Approximate values from a learned model for possibly hypothetical materials (not first-principles results).

ML-r2SCAN run on Y3Rh4Sn in No. 123 finished: interband ε2 at 5 eV = 11
ML-r2SCAN run on CrRh8 in No. 139 finished: mass density = 12 g/cm3
ML-HSE06 run on Ba3Sr2CaTe6 in No. 12 finished: predicted minimum direct band gap with spin-orbit coupling = 2.4 eV
ML-r2SCAN with HSE06 band edges run on BeSiAsN in No. 9, vanadium atom occupying a Be lattice site, at the allowed chemical potentials that minimize its formation energy (remark: further charges may be stable) finished: defect formation energy ΔHD,q (q = +2, EF = EV) = 0.6 eV
ML-r2SCAN run on BaCaPtZn in No. 216 finished: reflectivity at 633 nm = 51 %
ML-r2SCAN run on YTi2Hf4 in No. 39 finished: cohesive energy = 5.5 eV/atom
ML-r2SCAN run on Y3AuZn2 in No. 65 finished: interband ε2 at 0.75 eV = 29
ML-r2SCAN run on Sc6Ta2Co3Sb4 in No. 72 finished: elastic modulus c13 = 58 GPa
ML-r2SCAN+U run on MgZnCr2F10 in No. 122 finished: energy of the next same-spin conduction band above the lowest conduction band = 0.0 eV
ML-r2SCAN + SOC run on K2Si2S3 in C2/c finished: spin splitting ΔCB = 0 meV
ML-r2SCAN+rVV10 shifted to the HSE06 gap run on Ba4GeCl4 in No. 12 finished: n(589 nm) = 2.4
ML-r2SCAN+U run on Na3MnO4 in No. 215 finished: net magnetization = 0.12 T